Surrogate-model predictions

formula; method; work of separation [J/m²]
cubic CaTe(100) on hexagonal CdS(11-20); surrogate r²SCAN+rVV10; 0.39